# Values estimated by a neural network for materials that may not exist (not calculations)

We ran an ML model of a dielectric-dependent hybrid with spin–orbit coupling on the β-Al0.25In0.25Ga1.5O3/β-Al1.5In0.25Ga0.25O3 heterojunction, coherently strained to (−201)-oriented β-Al0.75Ga1.25O3 (remark: this method failed a lab check) and found that its valence-band edge of β-Al0.25In0.25Ga1.5O3 above that of β-Al1.5In0.25Ga0.25O3 is 0.33 eV.
We ran ML-HSE on As3P3Ir12Pd4O12 (R3m) and found that its hole effective mass is 1.07 m₀.
We ran ML-r²SCAN+rVV10 on CsZn2PuBr8 (#148) and found that its effective mass of electrons is 30 m₀.
We ran ML-r²SCAN on the (110) surface plane of LaMg2 (#227) and found that its work function is 3.33 eV.
We ran an ML model of the study of a defect (r²SCAN, against HSE06's band edges) on H in an interstitial position in α-magnesium nitride (remark: further charges may be stable) and found that its ΔHf of the defect at EF = E_VBM + Eg/2 in its most favorable growth limit is 0.31 eV.
We ran ML-r²SCAN on Ni12As5 (Imm2) and found that its predicted band gap is 0.00 eV.
We ran ML-r²SCAN+rVV10 on NdTe(100) on MoSe2(0001), coincidence cell 2 (remark: this method failed a lab check) and found that its interfacial work of separation is 0.57 J/m².
We ran ML-r²SCAN+rVV10 on CuAu(101) on a SiO2(0001) (quartz type) substrate (remark: this method failed a lab check) and found that its interfacial work of separation is 0.33 J/m².
We ran ML-GGA-PBEsol on the (01-18) surface plane of Pd2Cu3 (#166) and found that its work function is 4.97 eV.
We ran ML-r²SCAN+rVV10 with HSE06 band edges on a film of RuAl(110) on tetragonal BaTiO3(100) (remark: this method failed a lab check) and found that its φBn is 0.35 eV.
We ran ML-r²SCAN on a-B32Co25Fe43 (remark: a learned potential made the glass; the modulus is about 15% above a fully relaxed glass's) and found that its E is 208 GPa.
When PbSi(TaO4)2 (C2/c) is calculated with ML-r²SCAN, the ε_inf is 4.60.
We ran ML-r²SCAN on NiPt4 (I4/mmm) and found that its formation energy per atom is -0.06 eV atom⁻¹.
We ran ML-GGA-PBEsol on the (10-10) surface of PbSnC2 (P3m1) and found that its specific surface energy is 0.82 J/m².
We ran ML-r²SCAN on BaYSc2Co4Au3 (#38) and found that its ωp is 2.42 eV.
We ran ML-r²SCAN with HSE06 band edges on a Se dopant on a P site in Au3SrP7 (#11) (remark: further charges may be stable) and found that its donor level (+/0) above Ev is 0.64 eV.
We ran ML-r²SCAN on a film of crystalline AgIr on a-Al2O3, with 7 O/nm² at the interface (remark: a learned potential made the glass) and found that its work of separation W_sep without relaxation is 1.93 J/m².
When amorphous As76Mg18Ti6 oxynitride with 20% N is calculated with an ML model of a learned potential, the volumetric mass density is 3.90 g/cc.
When KNiCoTe2 (#119) is calculated with ML-HSE, the predicted band gap is 0.60 eV.
When a N dopant on an O site in SrAl2O(BO3)2 (#149) is calculated with ML-DD-RSH-CAM (remark: further charges may be stable), the acceptor level (0/-) above Ev is 5.51 eV.
We ran ML-r²SCAN with HSE06 band edges on a Th dopant on a P site in AlSiP (#156) (at the defect's most favorable μ limit) (remark: further charges may be stable) and found that its formation energy with the Fermi level at midgap is 4.35 eV.
We ran ML-r²SCAN on Sc8CuAu3Se4 (#2) and found that its bulk modulus B is 85 GPa.
We ran ML-r²SCAN on (V,B)Ox-inserted amorphous SiO2/HfO2 (inserted cations: 75% V, 25% B) (remark: a learned potential made the glass; this method failed a lab check; the HfO2 is largely crystalline) and found that its ΔVT is -0.206 V.
When a Hf(10-10) contact to single-layer α-In2Se3 (octahedral In down) is calculated with ML-r²SCAN+rVV10, the ideal work of separation (unrelaxed) is 6.14 J/m².